Surrogate-model predictions

With surrogate DFT-HSE06, we obtain for a Fe interstitial defect next to an O interstitial defect in silicon (remark: shallow levels aren't counted) a transition level above valence band (+1/0) of 0.75 eV.
Calculations on C on Si's site next to interstitial vanadium (V, which isn't a vacancy) in alpha-quartz SiO2 (P3221) with ML-DFT-HSE06 (remark: shallow levels aren't counted) yield a transition level above valence band (-1/-2) of 7.43 eV.
With ML-estimated DFT-HSE06, we obtain for Be on Zr's site next to Ge on Si's site in ZrSiO4 (I41/amd) (remark: shallow levels aren't counted) a transition level above valence band (+1/0) of 0.68 eV.
With ML-estimated DFT-HSE06, we obtain for Ta on the Al site next to Zr on the Al site in aluminum nitride (remark: shallow levels aren't counted) a transition level above valence band (+2/+1) of 3.37 eV.